Estimates, from a fitted model

Columns: ML-estimated refractive index; ML-estimated band gap [eV]; ML-estimated Debye temperature [K]; ML-estimated room-temperature thermal conductivity [W/(m K)]; ML-estimated volume per atom [Å³ per atom]
AlF6H8N3 = 1.4, 8.4, 463, 2.48, 8.04
Rb2La4O7 = 1.9, 4.9, 299, 1.50, 19.13
K10Sn2Pt3Br30 (potassium tin platinum bromide) = 2.0, 1.9, 131, 0.483, 31.5
Br5Ir0.01Ta0.99 = 2.3, 2.1, 110, 0.78, 31.2
Eu2GeO4 = 2.0, 2.3, 332, 3.02, 15.55
Fe2O12Se3 = 1.9, 2.4, 367, 4.11, 13.58
Y1.96Yb0.04Zr4O11 (yttrium ytterbium zirconium oxide) = 2.1, 5.0, 549, 2.99, 12.36
HMnTe2 = 3.4, 0.73, 173, 4.63, 22.5
Br2CuH4O4Pb2 = 2.0, 2.5, 201, 1.35, 15.49
FeBi4Br3O6 = 2.4, 1.9, 198, 1.11, 18.86
Cl4H8O2Si = 1.5, 6.7, 208, 0.98, 14.64
CoEr2O14S2Se2 = 1.7, 3.7, 344, 1.97, 13.26
Cs5MnGa3Cl16 (cesium manganese gallium chloride) = 1.7, 4.2, 156, 0.71, 29.9
V2Cu2W2O11 (vanadium copper tungsten oxide) = 2.8, 1.5, 352, 2.29, 11.69
MnFeF6 (manganese iron fluoride) = 1.6, 2.8, 349, 3.42, 12.78
BaIn2(SiO4)2 = 1.8, 4.3, 395, 2.48, 13.73
Al6MoSe10 = 2.5, 2.5, 248, 1.56, 24.7
K2BaCl4(H2O)2 = 1.6, 6.7, 223, 0.81, 19.16
Rb2NiF4 (rubidium nickel fluoride) = 1.5, 5.4, 313, 2.20, 16.47
Ba0.7Cu0.3Ni2V2O8 = 2.1, 1.9, 443, 2.66, 12.19
Lu2CuF8 (lutetium copper fluoride) = 1.5, 4.3, 337, 2.08, 12.70
Mg0.006Mn0.978Fe0.0147Co0.0013CO3 = 1.8, 4.7, 525, 4.34, 10.29
Ni0.2Cd0.8Sb2O6 = 2.0, 3.1, 438, 8.7, 12.09
BaH12Cl2O6 = 1.5, 6.6, 296, 1.32, 11.14
CaH2CBrO3 (C2/m, no. 12) = 1.7, 4.4, 323, 1.73, 12.56
FeH3O3 = 1.9, 2.8, 548, 4.79, 8.04
Al0.42Ga0.58As (aluminum gallium arsenide) = 3.2, 2.0, 353, 13.5, 22.6
NdO8RbTe2 = 1.9, 3.2, 333, 2.29, 15.07
F2H12O6Zn = 1.4, 6.7, 370, 1.59, 8.40
BaN2O8Si2 = 1.6, 4.1, 355, 2.19, 13.78
Be2SSe = 2.3, 3.9, 533, 43.1, 15.73
Rb3FeNi3Cl12 (rubidium iron nickel chloride) = 1.8, 2.4, 193, 1.07, 25.0